# Values estimated by a neural network for real and hypothetical materials (not calculations)

Calculations on Rb3ScU2O9 (P-3m1) with ML-DFT-r2SCAN yield a calculated density of 6.8 g/cm3. With ML-DFT-r2SCAN, we obtain for orthorhombic SrIrAl4 (Pmma) a reflectivity (633 nm) of 52 %.